Rough figures, taken from calculations and perturbed at random

approximate HSE06 run on α-quartz SiO2, C on Si's site next to Zr on Si's site finished: +1/0 thermodynamic level (from VBM) = 1.16 eV
approximate HSE06 run on sapphire (Al2O3), complex of the C_Al substitutional defect and C on the Al sublattice at nearest-neighbour separation finished: +4/+3 thermodynamic level (from VBM) = -0.2 eV
approximate HSE06 run on Cu2O [Pn-3m], Cl substituting for O paired with a Mg_Cu substitution (remark: Cl_O–Mg_Cu(0) can rearrange into a lower defect; Cl_O–Mg_Cu can rearrange into a lower defect) finished: ε(+1/0) − E_V = 0.76 eV
approximate HSE06 run on bixbyite Y2O3, interstitial H next to a vacancy on the O sublattice finished: binding energy of the pair in charge state -2 = 0.58 eV
approximate HSE06 run on 4H-SiC [P63mc], P on Si's site next to P on Si's site finished: energy lowering upon pairing, P_Si(+1) + P_Si(+1) + e⁻ → P_Si–P_Si(+1) = -0.31 eV
approximate HSE06 run on zinc-blende GaAs, nearest-neighbor pair of Sn on the Ga site and Ga on the As site (remark: Ga_As–Sn_Ga(-1) can rearrange into a lower defect) finished: binding energy (positive if they attract) (Fermi level at mid-gap) = 0.92 eV
approximate HSE06 run on crystalline InGaZnO4, with Ga and Zn ordered in rows, Mg_Zn-O_i pair finished: ε(0/-2) above the valence band maximum = 2.65 eV
approximate HSE06 run on 2H-WS2 [P63/mmc], one C atom in place of a host S atom and Mo on the W sublattice on neighbouring sites finished: neutral-state association energy = -0.02 eV